Predictions of a model fitted to DFT for known or invented materials

Compound; Space group; Theory; Predicted band gap [eV]
K3Se2S; P-62m; ML-r²SCAN+rVV10; 1.01
Hf2Co2Zn; P4/mbm; ML-revTPSS; 0.00
LaMgPd6; P4/mmm; ML-r²SCAN; 0.00
La3Ir3Ga8; Immm; ML-r²SCAN; 0.00